Machine-learning estimates, not calculations

1. trigonal germania (P3121, #152), Pd_i migration, α-quartz, 1+ charge state: ML-estimated hybrid DFT (HSE06) migration barrier 0.36 eV
2. hexagonal silicon carbide (P63mc, #186), V_Si-mediated Y_Si diffusion, 4H, 3+ charge state: surrogate DFT (r2SCAN) migration barrier 4.65 eV
3. BAs (F-43m), Nb migration by the interstitial mechanism, zinc-blende, charge 0: surrogate DFT (r2SCAN) migration barrier 2.71 eV
4. cubic germanium (Fd-3m, #227), V_Ge-mediated Nb_Ge diffusion, diamond-cubic, 2- charge state: ML-DFT (r2SCAN) migration barrier 1.39 eV
5. hexagonal boron nitride (P63/mmc, #194), Cr_i migration, hexagonal, 1+ charge state: ML-DFT (r2SCAN) migration barrier 0.38 eV
6. monoclinic ordered Hf0.5Zr0.5O2 (Pc, #7), Fe_i migration, ordered ferroelectric, neutral charge state: estimated hybrid DFT (HSE06) migration barrier 1.56 eV